A fitted model's guesses for real and hypothetical materials (not simulated directly):

Ba<sub>11</sub>S<sub>28</sub>Ta<sub>6</sub> (P1, no. 1) by ML-r²SCAN+rVV10 → longitudinal sound speed 3.67 km/s